Estimated by a model fitted to DFT

## β-Si3N4, Si_i defect paired with Y at a site normally held by Si at nearest-neighbour distance
ML-HSE06 results
reaction energy gain for Y_Si(-1) + Si_i(-2) → Y_Si–Si_i(-3): -0.2 eV

## β-Ga2O3, nearest-neighbor pair of Se on the O site and Hf on the Ga site
ML-estimated HSE06 results
binding energy (positive if they attract) (Hf_Ga(+1) + Se_O(0) → Hf_Ga–Se_O(+1)): -0.4 eV

## hexagonal La2O3, F_O-Mn_La pair
ML-HSE06 results
binding energy (positive if they attract) (F_O(-1) + Mn_La(-3) → F_O–Mn_La(-4)): 0.31 eV

## cubic Y2O3 [Ia-3], S on O's site next to interstitial Mn
ML-predicted HSE06 results
neutral complex dissociation energy: 0.31 eV

## h-BN, F_N-Na_i complex
ML-estimated HSE06 results
complex binding energy with E_F at the conduction band's bottom: 3.27 eV

## 4H-SiC, Fe_C-N_i pair
surrogate HSE06 results
binding energy (positive if they attract) (Fe_C(-1) + N_i(-1) → Fe_C–N_i(-2)): 0.36 eV

## diamond (C), interstitial Ni beside Si replacing a C atom
surrogate HSE06 results
complex binding energy, Si_C(0) + Ni_i(0) → Si_C–Ni_i(0): 0.25 eV

## bulk 2H-MoS2, interstitial F next to interstitial Na
ML-predicted HSE06 results
Fermi-level-dependent binding energy at the valence band's top: 0.57 eV

## monoclinic HfO2 [P21/c], Se_O-Be_i pair
ML-estimated HSE06 results
binding energy of the complex formed via Se_O(0) + Be_i(-2) → Se_O–Be_i(-2): 0.67 eV

## monoclinic ZrO2 [P21/c], Al on Zr's site next to interstitial Ni
surrogate HSE06 results
association energy for Al_Zr(-1) + Ni_i(0) → Al_Zr–Ni_i(-1): 0.82 eV

## wurtzite ZnO, nearest-neighbour configuration of the F interstitial and one S atom in place of a host O atom
ML-HSE06 results
binding energy, neutral complex from neutral partners: 0.41 eV

## sinoite (Si2N2O), phosphorus replacing an oxygen atom beside an iodine atom occupying an oxygen site
ML-estimated HSE06 results
binding energy (positive if they attract) (I_O(+1) + P_O(-1) → I_O–P_O(0)): 0.8 eV

## cubic ZnSe, C_Zn-Si_Zn pair
ML-estimated HSE06 results
fixed-charge binding energy (q = +4): -0.97 eV

## corundum (Al2O3), first-neighbour pair formed by Ta at a site normally held by Al and one N atom in place of a host O atom
estimated HSE06 results
binding energy (positive if they attract) (between neutral defects): 4.08 eV

## litharge-type SnO, N_O-Cr_i complex
ML-predicted HSE06 results
binding energy for all-neutral constituents: 1.38 eV

## silicon, first-neighbour pair formed by substitutional Ag on the Si site and substitutional As on the Si site
ML-predicted HSE06 results
complex binding energy with E_F at the conduction band's bottom: 1.35 eV

## 2H-WSe2, C on W's site next to Cl on Se's site
ML-estimated HSE06 results
energy gain upon C_W(-2) + Cl_Se(+1) → C_W–Cl_Se(-1): 1.44 eV

## Hf0.5Zr0.5O2 in hafnia's polar orthorhombic form, with Hf and Zr in alternate (001) planes, nearest-neighbour pair of S occupying one O site and a single Y atom replacing Hf
estimated HSE06 results
charge-neutral pair binding energy: 1.27 eV

## rock-salt MgO, La substituting for Mg next to a Ti atom occupying a Mg site
ML-predicted HSE06 results
complex binding energy with E_F at mid-gap: -0.33 eV

## wurtzite GaN, Fe interstitial with the Ga_i defect as its nearest neighbour
estimated HSE06 results
stabilization energy of the pair in Fe_i(+1) + Ga_i(+1) → Fe_i–Ga_i(+2): 0.28 eV

## wurtzite AlN [P63mc], Te-on-N substitution as a nearest neighbour of substitutional Mg on the Al site
ML-predicted HSE06 results
neutral complex dissociation energy: 5.49 eV

## hafnon, HfSiO4, complex of Ge at a Si site and Y replacing a Si atom
ML-predicted HSE06 results
fixed-charge binding energy (q = 0): 0.08 eV

## bixbyite In2O3, C atom at an interstitial site paired with an extra, interstitial Cl atom
surrogate HSE06 results
pair binding energy for a Fermi level at mid-gap: -1.02 eV

## InGaZnO4 [P2/m], Al on Zn's site next to P on In's site, an ordered alloy
ML-estimated HSE06 results
energy released by the reaction Al_Zn(+1) + P_In(0) → Al_Zn–P_In(+1): 0.16 eV